Machine-learning estimates, not calculations

monoclinic ordered Hf<sub>0.5</sub>Zr<sub>0.5</sub>O<sub>2</sub> [Pc], K<sub>Hf</sub>-Ga<sub>Hf</sub> pair, an ordered alloy by estimated hybrid DFT (HSE06) (remark: shallow levels aren't counted) => transition level above valence band (+1/0) 0.63 eV
monoclinic InGaZnO<sub>4</sub> (IGZO) [P2/m], Ti<sub>In</sub>-Mn<sub>In</sub> pair, an ordered alloy by ML-hybrid DFT (HSE06) (remark: shallow levels aren't counted) => transition level above valence band (+2/+1) 0.57 eV
cubic indium oxide, N<sub>O</sub>-Cd<sub>In</sub> pair by ML-estimated hybrid DFT (HSE06) (remark: shallow levels aren't counted) => transition level above valence band (+4/+3) 0.84 eV
cubic scandium oxide, Cu<sub>i</sub>-P<sub>Sc</sub> pair by ML-predicted hybrid DFT (HSE06) (remark: shallow levels aren't counted) => transition level above valence band (-1/-3) 4.99 eV
monoclinic gallium oxide, Te<sub>O</sub>-S<sub>O</sub> pair by estimated hybrid DFT (HSE06) (remark: shallow levels aren't counted) => transition level above valence band (+2/0) 1.93 eV
theta-Al2O3 [C2/m], Br on O's site next to N on O's site by estimated hybrid DFT (HSE06) (remark: shallow levels aren't counted) => transition level above valence band (0/-2) 6.57 eV
AlN (aluminum nitride), Sn<sub>Al</sub>-As<sub>N</sub> pair by ML-estimated hybrid DFT (HSE06) (remark: shallow levels aren't counted) => transition level above valence band (+1/-1) 4.29 eV
Si (silicon), F<sub>i</sub>-Ca<sub>Si</sub> pair by ML-hybrid DFT (HSE06) (remark: shallow levels aren't counted) => transition level above valence band (+1/0) 0.54 eV
4H-silicon carbide [P6<sub>3</sub>mc], Ni<sub>i</sub>-S<sub>C</sub> pair by ML-hybrid DFT (HSE06) (remark: shallow levels aren't counted) => transition level above valence band (+1/0) 2.62 eV
ZnO (zinc oxide), Mo<sub>Zn</sub>-Ag<sub>Zn</sub> pair by ML-predicted hybrid DFT (HSE06) (remark: shallow levels aren't counted) => transition level above valence band (+3/+2) 0.15 eV
baddeleyite-type hafnium oxide, Re<sub>Hf</sub>-Al<sub>Hf</sub> pair by ML-hybrid DFT (HSE06) (remark: shallow levels aren't counted) => transition level above valence band (-2/-3) 5.27 eV
monoclinic zirconia, W<sub>Zr</sub>-Ti<sub>Zr</sub> pair by ML-hybrid DFT (HSE06) (remark: shallow levels aren't counted) => transition level above valence band (+2/+1) 3.04 eV
h-BN [P63/mmc], Hf on B's site next to Sr on B's site by estimated hybrid DFT (HSE06) (remark: shallow levels aren't counted) => transition level above valence band (+2/+1) 0.83 eV
rutile (titanium dioxide), V<sub>Ti</sub>-Sc<sub>Ti</sub> pair by surrogate hybrid DFT (HSE06) (remark: shallow levels aren't counted) => transition level above valence band (-1/-5) 1.16 eV
C [Fd-3m], interstitial H next to interstitial Mn by ML-estimated hybrid DFT (HSE06) (remark: shallow levels aren't counted) => transition level above valence band (+2/+1) 0.79 eV
A-type lanthanum oxide, defect pair of the vanadium interstitial and the H interstitial by ML-predicted hybrid DFT (HSE06) (remark: shallow levels aren't counted) => transition level above valence band (+2/+1) 3 eV